Q: What does an ML model of a dielectric-dependent hybrid+SOC give for the β-Al1.25In0.25Ga0.5O3/β-(In0.125Ga0.875)2O3 interface, coherently strained to (001)-oriented β-Al1.25Ga0.75O3 (remark: this method failed a lab check)?
A: The VBO (β-Al1.25In0.25Ga0.5O3 − β-In0.25Ga1.75O3) is -0.24 eV.

Q: What does an ML model of the study of a defect (r2SCAN, against HSE06's band edges, with one trapped carrier's self-interaction removed) give for Ge on In's site in InN (space group P63mc) (remark: further charges may be stable)?
A: The formation energy of the defect with the Fermi level at mid-gap, under growth conditions that favour it is -0.98 eV.

Task: estimate the ML-r2SCAN meta-GGA result for orthorhombic NdCaGe2 (space group Pnma, orthorhombic).
Answer: enthalpy of formation -0.82 eV/atom

Task: estimate the ML-r2SCAN+U result for the (01-1) surface of Ca9O10 (space group P-1) (from the bulk band edges).
Answer: ionization potential 4.30 eV

Task: estimate the ML-r2SCAN meta-GGA result for I-doped Co at 700 K.
Answer: grain boundary segregation free energy -1.26 eV

Q: What does ML-r2SCAN meta-GGA give for orthorhombic SnSe2O5F (space group C2221, orthorhombic) (at 300 K)?
A: The lattice thermal conductivity without isotope scattering is 1.24 W m⁻¹ K⁻¹.

Task: estimate the ML-r2SCAN+rVV10 result for Mg (0001) in contact with SrO (001) (remark: this method failed a lab check).
Answer: work of separation 0.61 J m-2

Task: estimate the ML-r2SCAN meta-GGA result for tetragonal Y5In2Si2NiRu (space group P4/mmm, tetragonal).
Answer: bare plasma frequency ωpl 3.47 eV

Q: What does ML-HSE06 hybrid DFT give for tetragonal Sn3CdMg2K6S12 (space group I-4, tetragonal)?
A: The estimated electronic band gap is 3.43 eV.

Q: What does ML-r2SCAN+rVV10 give for hexagonal Cl2TeO7 (space group P-62m, hexagonal) (at 300 K)?
A: The lattice thermal conductivity without isotope scattering is 1.15 W m⁻¹ K⁻¹.

Q: What does ML-r2SCAN meta-GGA give for monoclinic SnRh3Y3 (space group C2/m, monoclinic)?
A: The shear modulus μ is 29.1 GPa.

Q: What does ML-r2SCAN meta-GGA give for orthorhombic AlBa4Hf3 (space group Pmma, orthorhombic)?
A: The enthalpy of formation is 0.07 eV/atom.

Task: estimate the ML-r2SCAN meta-GGA result for amorphous Zr41Ti38La21 oxide (remark: a learned potential made the glass).
Answer: zero-frequency dielectric constant 25.2

Q: What does ML-r2SCAN meta-GGA give for a neutral Tb monovacancy in orthorhombic Tb2Te3 (space group Pnma, orthorhombic) (Tb-rich)?
A: The formation energy E_f is 5.41 eV.

Task: estimate the ML-r2SCAN meta-GGA result for tetragonal AlAuZnCd (space group P4mm, tetragonal).
Answer: compression modulus 91 GPa

Q: What does ML-r2SCAN+rVV10 with HSE06 band edges give for P6/mmm TiB2 (10-12) on P4/nmm LaCuOSe (101) (remark: this method failed a lab check)?
A: The electron injection barrier is 1.14 eV.